Estimated by a model fitted to DFT

Ga(010) bonded to PtSi(210) (MnP structure) | ML-estimated r2SCAN+rVV10 (remark: this method has passed no lab check, and failed one on pairs that react) | ideal work of separation (W_sep) 1.99 J m-2
orthorhombic CrB(010)/cubic SrTe(100) | ML-estimated r2SCAN+rVV10 (remark: this method failed a lab check: work of separation) | separation work 1.28 J m-2
rhombohedral Ba2PCl(10-14)/tetragonal SnO2(110) | ML-estimated r2SCAN+rVV10 | separation work 1.45 J m-2
orthorhombic ScGe(111)/trigonal SiTe2(0001) | ML-estimated r2SCAN+rVV10 | separation work 1.08 J m-2
olivine-type Ca2GeO4(100)/tetragonal Sr4P2O(110) | ML-estimated r2SCAN+rVV10 | separation work 1 J m-2
monoclinic ZrTe3(10-1)/orthorhombic Sr2Nb2O7(010) | ML-estimated r2SCAN+rVV10 (remark: this method failed a lab check: work of separation) | separation work 0.36 J m-2
tetragonal Ba2Nb5O9(001)/hexagonal TiSe(10-10) | ML-estimated r2SCAN+rVV10 | separation work 0.75 J m-2
P63/mmc ZrNi3(10-11) on Pnma YCuS2(100) | ML-estimated r2SCAN+rVV10 (remark: this method failed a lab check: work of separation) | separation work 2.09 J m-2
rhombohedral CaPtF6(01-12)/α-BiTaO4(010) | ML-estimated r2SCAN+rVV10 | separation work 0.28 J m-2
tetragonal V8N(110)/cubic RbGeI3(100) | ML-estimated r2SCAN+rVV10 (remark: this method failed a lab check: work of separation) | separation work 1.9 J m-2
P-4m2 CdZnTe2(001) [zincblende (100)] on Pm-3m BaSnO3(100) | ML-estimated r2SCAN+rVV10 | separation work 1 J m-2
cubic V3Sn(111)/rhombohedral NaErS2(0001) | ML-estimated r2SCAN+rVV10 (remark: this method failed a lab check: work of separation) | separation work 1.24 J m-2
tetragonal AgLaOS(102)/orthorhombic PbBi2S4(001) | ML-estimated r2SCAN+rVV10 | separation work 1.06 J m-2
hexagonal TiSe(10-10)/L21 Co2FeAl(110) | ML-estimated r2SCAN+rVV10 | separation work 2.28 J m-2
cubic LaPb3(110)/tetragonal NbTe4(100) | ML-estimated r2SCAN+rVV10 | separation work 1.04 J m-2
fcc Pd(111)/trigonal Ni2In3(01-11) | ML-estimated r2SCAN+rVV10 | separation work 3.06 J m-2